crystal & space group & system & theory & remark & result \\
\hline
orthorhombic K$_{2}$C$_{6}$ON$_{8}$ & Fddd & - & ML-r²SCAN shifted to the HSE06 gap & - & estimated absorption onset relative to the band gap 0.06 eV \\
triclinic Si$_{6}$O$_{5}$(PO$_{4}$)$_{5}$ & P1 & - & ML-r2SCAN & - & estimated hydrostatic deformation potential of the gap (dE_g/dlnV) -0.3 eV \\
P63/mmc AuSn(0001) on P212121 BaGeO3(001) & - & - & ML-r²SCAN+rVV10 with HSE06 band edges & this method failed a lab check & φ$_{Bp}$ 4.0 eV \\
monoclinic La$_{6}$MnSb$_{2}$Se$_{9}$S$_{4}$ & P2$_{1}$/c & - & ML-r²SCAN shifted to the HSE06 gap & - & estimated absorption onset relative to the band gap 0.22 eV \\
Pd2InGe4 & R-3m & - & ML-r2SCAN & - & average interband contribution to Im(ε) in the 800–2500 nm range 51 \\
amorphous Zr$_{0.49}$Ta$_{0.43}$Ti$_{0.08}$O$_{2.215}$ & - & - & ML-r²SCAN+rVV10 & a learned potential made the glass & average bond distance 2.05 angstrom \\
monoclinic B2 S4 Zn1 & Cc, No. 9 & - & ML-r2SCAN & - & splitting of the top two valence bands 0.22 eV \\
amorphous Zn$_{0.39}$In$_{0.32}$Sn$_{0.23}$Hf$_{0.06}$O$_{1.45}$ & - & - & ML-r²SCAN+rVV10 & a learned potential made the glass & average bond distance 2.08 angstrom \\
Ca7TiH23Pd7 & P2/c & - & ML-r2SCAN & - & Debye temperature T$_{D}$ 411 K \\
orthorhombic Ba$_{2}$OBr$_{2}$ & Ibam & - & ML-r2SCAN & - & maximum longitudinal phonon frequency at the Gamma point 412 cm^-1 \\
α-lithium oxide & - & Li-site vanadium, optimal growth conditions for forming the defect & ML-r²SCAN with HSE06 band edges & further charges may be stable & formation energy in the +2 charge state with the Fermi level at the valence band maximum -4.3 eV \\
SrMgTa2O7 & Immm & - & ML-r²SCAN shifted to the HSE06 gap & - & index of refraction at 589 nm 2.0 \\
monoclinic cadmium chromate & P2$_{1}$/c & for T = 300 K & ML-r2SCAN & - & median lifetime of heat-carrying phonons 5 ps \\
Hg3NiPa2O9 & P-3m1 & - & ML-r2SCAN & - & c-axis hole mass m$_{h}$,c 3 m_e \\
BiOAt & P4/nmm & - & ML-r²SCAN+rVV10 & - & splitting of the top two valence bands 0.01 eV \\
orthorhombic ZrPt$_{6}$In$_{5}$ & Immm & - & ML-r2SCAN & - & √⟨v_F²⟩ 6.5 ×10⁵ m/s \\
Ba2NdBi5 & P2 & - & ML-r²SCAN+rVV10 & - & spin-orbit-corrected cohesive energy E$_{coh}$ 3.2 eV per atom \\
triclinic C$_{32}$H$_{22}$F$_{2}$N$_{6}$CuS$_{4}$ & P-1 & - & ML-r²SCAN+SOC & - & spin-splitting strength α in the conduction band 0.000 eV Å \\
Ca2AuAs & R-3m & - & ML-r²SCAN+rVV10 & - & spin-orbit-corrected cohesive energy E$_{coh}$ 3.9 eV per atom \\
tetragonal Ti$_{3}$Co$_{4}$Al & P4/mmm & - & ML-r2SCAN & probably metallic, and in good metals electrons carry most of the heat & κ$_{min}$ 1.5 W/(m K) \\
hexagonal K$_{4}$Rb$_{2}$SbAs & P-6m2 & - & ML-r²SCAN+rVV10 shifted to the HSE06 gap & - & photon energy at which the direct absorption coefficient reaches 10 μm⁻¹ 1.8 eV \\
RhCuZn & Imm2 & - & ML-r2SCAN & - & volume 13 Å³ per atom \\
monoclinic RhAuSi$_{3}$ & C2/m & - & ML-r2SCAN & - & solar absorptance at zero transmittance 46 % \\
tetragonal Zr$_{5}$Ta$_{4}$Ga & P4/mmm & - & ML-r2SCAN & - & reflectivity at 450 nm 48 % \\